{"formula": "C19H13Cl2NO2S", "sg": "#2", "xc": "ML-r²SCAN+rVV10", "m*_DOS,h [m₀]": 9}